Machine-learning estimates for real and hypothetical materials

ML-r2SCAN+rVV10 gives the (001) surface of C3H10Cl2N2Pt (space group Pbcm) an E_surf of 0.2 J/m^2.